Properties predicted by machine learning for real and hypothetical materials (not first-principles results).

With ML-HSE06+SOC, we obtain for the InSb0.1875As0.8125/InP0.6875As0.3125 interface, (001) orientation, at the in-plane lattice constant of InP (remark: this method failed a lab check) a hole barrier from the first layer into the second of 0.6 eV.

With ML-HSE06+SOC, we obtain for the Ga0.4375In0.5625As/Ga0.0625In0.9375P interface, (001) orientation, at the in-plane lattice constant of GaAs (remark: this method failed a lab check) a hole barrier from the first layer into the second of 0.5 eV.